Surrogate-model predictions

## Cmcm Ca3VN3(001) on P63/mmc BN(0001)
ML-estimated r2SCAN+rVV10 results
interfacial work of separation: 0.39 J m-2

## ditungsten carbide (010) on a ThIr5 (11-21) substrate
ML-estimated r2SCAN+rVV10 results
interfacial work of separation: 5.58 J m-2